ML estimates (not simulated directly).

PuCa₂Te₄ (Pbam, #55) was studied in ML-DFT (r2SCAN), where its r2SCAN gap without the coupling equals 0.3 eV.

Within ML-DFT (r2SCAN), AlMn₂Ag₂S₆ (C2/m, #12) is found to have a magnetisation of 0.43 T.

YSnAs2 (P4/nmm) was studied in ML-DFT (r2SCAN), where its elastic constant (C13) equals 38 GPa.

Within ML-hybrid DFT (HSE06), MoO₅Se (Cc, #9) is found to have an estimated least direct gap with spin-orbit coupling of 3.4 eV.

SrCaSeTe (R3m) was studied in ML-r²SCAN+rVV10, where its isochoric specific heat at 298 K equals 0.29 J/(g K).

CrSn6Pt (P4/mmm) was studied in ML-DFT (r2SCAN), where its log moment slope with log volume equals 0.9.

Sn₂FeMn₂BaO₉ (C2, #5) (at 300 K) was studied in ML-r²SCAN+U, where its heat capacity weighted anharmonic linewidth percent of frequency equals 2.8.

Y₂CaS₃ (P-3m1, #164) was studied in ML-DFT (r2SCAN), where its magnetic moment equals 0.00 μB per atom.

Ti₂Ga₂O₇ (P2₁, #4) was studied in ML-DFT (r2SCAN), where its reflectance below the gap equals 0.13.

Within ML-DFT (r2SCAN), AcNbCu₂Si₃Sn (Pnma, #62) is found to have a colour CIELAB (L*) of 78.

Within ML-hybrid DFT (HSE06), Ta₂K₃S₁₁ (C2/c, #15) is found to have an estimated band gap with spin-orbit coupling of 2.6 eV.

Within ML-DFT (r2SCAN), TiCu₂Sr₂F₁₂ (C2/c, #15) is found to have a minimum lattice thermal conductivity of 0.9 W/(m K).